Estimated by a model fitted to DFT

Crystal & Method & Remark & W$_{sep}$ [J m-2] \\
\hline
Cmcm BaPd(111) on C2/m CuAl(10-1) & ML-estimated r²SCAN+rVV10 & - & 2.19 \\
KMgH$_3$(100) on top of GaP(110) & ML-estimated r²SCAN+rVV10 & - & 0.7 \\
Nb$_4$O$_5$(100) on top of CuAl(001) & ML-estimated r²SCAN+rVV10 & - & 2.83 \\
Fe$_2$B(001) on top of TiSi(210) & ML-estimated r²SCAN+rVV10 & - & 4.19 \\
Cr$_5$B$_3$(101) on top of VRh$_3$(110) & ML-estimated r²SCAN+rVV10 & - & 5.42 \\
Zr$_3$Al$_3$C$_5$(0001) on top of MgO(100) & ML-estimated r²SCAN+rVV10 & this method failed a lab check: work of separation & 1.22 \\
DyH$_2$(110) on top of Ta$_2$N(10$\bar{1}$0) & ML-estimated r²SCAN+rVV10 & - & 2.51 \\
fcc Co(110) on top of NbAs(103) & ML-estimated r²SCAN+rVV10 & - & 3.1 \\